Output of a DFT surrogate for known or invented materials (not first-principles results)

When C6H16FeN2O6V2 in P-1 is calculated with ML-r2SCAN with spin–orbit coupling, the magnitude of the valence-band spin splitting is 0.00 meV.

When K3I2Br in P-3m1 is calculated with ML-r2SCAN with spin–orbit coupling, the magnitude of the valence-band spin splitting is 0.00 meV.

We ran ML-r2SCAN with spin–orbit coupling on GaAgTeSe in C2/m, #12 and found that its magnitude of the valence-band spin splitting is 0.54 meV.

We ran ML-r2SCAN with spin–orbit coupling on SrAl2Cl8 (strontium tetrachloroaluminate) in P2/c, #13 and found that its magnitude of the valence-band spin splitting is 0.00 meV.

We ran ML-r2SCAN with spin–orbit coupling on Sr3Ga2(PO4)4 in C2/c and found that its magnitude of the valence-band spin splitting is 0.00 meV.

We ran ML-r2SCAN with spin–orbit coupling on Ca2Sr4SbPN2 in P4/mmm, #123 and found that its magnitude of the valence-band spin splitting is 0.00 meV.

We ran ML-r2SCAN with spin–orbit coupling on Cs8CrO5N9F in P1, #1 and found that its magnitude of the valence-band spin splitting is 0.09 meV.

We ran ML-r2SCAN with spin–orbit coupling on K2FrBS3 in Pmmn, #59 and found that its magnitude of the valence-band spin splitting is 0.00 meV.

We ran ML-r2SCAN with spin–orbit coupling on C28H12F4N4Te2S2 in P-1, #2 and found that its magnitude of the valence-band spin splitting is 0.00 meV.

When Pb2Pd2TiZr in Pm, #6 is calculated with ML-r2SCAN with spin–orbit coupling, the magnitude of the valence-band spin splitting is 0.44 meV.

When NbInHg2O6 in P21/c, #14 is calculated with ML-r2SCAN with spin–orbit coupling, the magnitude of the valence-band spin splitting is 0.00 meV.

We ran ML-r2SCAN with spin–orbit coupling on TlMn2InTe4 in Ima2 and found that its magnitude of the valence-band spin splitting is 8.59 meV.